Neural-network predictions:

formula  space group  case  functional  remark  defect formation energy at the valence band maximum (q = +1) [eV]
NaNbO3  Cmc21  Nb vacancy, in the growth that favours it most  ML-r2SCAN with HSE06 band edges  further charges may be stable  4.04
CaMgSi  Pnma  La on Ca's site, in the growth that favours it most  ML-r2SCAN with HSE06 band edges  further charges may be stable  0.09
LiSi2N3  Cmc21, #36  Mn substitutional on Li (Mn_Li), in the growth limit that most favours this defect  ML-r2SCAN with HSE06 band edges  further charges may be stable  -2.16
Sc2GeSe4  Fd-3m, #227  As substitutional on Ge (As_Ge), in the growth limit that most favours this defect  ML-r2SCAN+rVV10 with HSE06 band edges  further charges may be stable  0.49
Cu2BeSnS4  I-4  Al on Be's site, in the growth that favours it most  ML-r2SCAN with HSE06 band edges  further charges may be stable  -0.39
BaHf(BO3)2  R-3c, #167  Ge substitutional on B (Ge_B), in the growth limit that most favours this defect  ML-r2SCAN with HSE06 band edges  further charges may be stable  -1.56
SrGe2P2  P42mc, #105  vacancy on the P sublattice (V_P), in the growth limit that most favours this defect  ML-r2SCAN with HSE06 band edges  further charges may be stable  1.14
BaPbLa2Ga2O8  P2/m, #10  Bi substitutional on Pb (Bi_Pb), in the growth limit that most favours this defect  ML-r2SCAN with HSE06 band edges  further charges may be stable  -1.95
SiS2  P21/c, #14  P substitutional on Si (P_Si), in the growth limit that most favours this defect  ML-r2SCAN+rVV10 with HSE06 band edges  further charges may be stable  -1.33
Ge2TeSe  R3m  Cr on Te's site, in the growth that favours it most  ML-r2SCAN+rVV10 with HSE06 band edges  further charges may be stable  1.89
indium telluride In2Te3  I41md, #109  F substitutional on Te (F_Te), in the growth limit that most favours this defect  ML-r2SCAN+rVV10 with HSE06 band edges  further charges may be stable  0.62
calcium vanadium cadmium oxide CaV8Cd7O28  C2/m, #12  interstitial O (O_i), in the growth limit that most favours this defect  ML-r2SCAN with HSE06 band edges  further charges may be stable  1.18
CaGeTe2  Pmn21  F on Te's site, in the growth that favours it most  ML-r2SCAN+rVV10 with HSE06 band edges  further charges may be stable  0.93
HgGeS3  C2/m, #12  Hg-on-Ge antisite defect (Hg_Ge), in the growth limit that most favours this defect  ML-r2SCAN+rVV10 with HSE06 band edges  further charges may be stable  1.50
indium selenide In2Se3  Cc, #9  Fe substitutional on In (Fe_In), in the growth limit that most favours this defect  ML-r2SCAN+rVV10 with HSE06 band edges  further charges may be stable  0.70
strontium calcium oxide SrCa2O3  P-3m1, #164  H at an interstitial site (H_i), in the growth limit that most favours this defect  ML-r2SCAN with HSE06 band edges  further charges may be stable  -1.30
barium zinc tantalum oxide BaZnTa2O7  P-1, #2  H at an interstitial site (H_i), in the growth limit that most favours this defect  ML-r2SCAN with HSE06 band edges  further charges may be stable  -2.34
HgCd2SeS2  Cmc21, #36  F substitutional on Se (F_Se), in the growth limit that most favours this defect  ML-r2SCAN+rVV10 with HSE06 band edges  further charges may be stable  -0.08
Y2SiS  I-42d  Ti on Y's site, in the growth that favours it most  ML-r2SCAN with HSE06 band edges  further charges may be stable  1.15
lutetium aluminum oxide Lu3AlO6  Cmc21, #36  Cl substitutional on O (Cl_O), in the growth limit that most favours this defect  ML-r2SCAN with HSE06 band edges  further charges may be stable  -1.66
ordered LiInSe1.5Te0.5  C2, #5  N substitutional on Te (N_Te), in the growth limit that most favours this defect  ML-r2SCAN+rVV10 with HSE06 band edges  further charges may be stable  3.42
Mg2SiS4  Pnma, #62  S-on-Si antisite defect (S_Si), in the growth limit that most favours this defect  ML-r2SCAN with HSE06 band edges  further charges may be stable  0.98
BiTeO4  C2, #5  Cl substitutional on O (Cl_O), in the growth limit that most favours this defect  ML-r2SCAN with HSE06 band edges  further charges may be stable  -0.14
ruthenium phosphide RuP4  P-1, #2  Cl substitutional on P (Cl_P), in the growth limit that most favours this defect  ML-r2SCAN with HSE06 band edges  further charges may be stable  1.23